Estimates, from a fitted model

Columns: ML-estimated mean atomic volume [Å³ per atom]; ML-estimated melting point [kelvin]; ML-estimated θ_D [K]; ML-estimated shear modulus μ [GPa]; ML-estimated room-temperature thermal conductivity [W/(m K)]
Ni₀.₄₃Ga₂.₅₇Ge₂S₂: 20.3 997 304 31 2.9
Na₀.₉Rb₀.₁TeF₅: 15.98 603 220 11 0.8
Zn₄GeS₆: 20.3 1432 321 29 2.8
Li₂PSe₃: 20.8 890 228 17 1.6
In₂Pt₀.₇Pd₀.₃: 21.4 1191 212 31 77
GdH₄C₆N₃SO₄ (P-1): 12.07 687 296 13 2.1
Zr₂AgSnF₁₁ (C2/m): 15.05 856 250 18 0.74
Ca2O6PtSc: 11.74 2176 487 77 4.4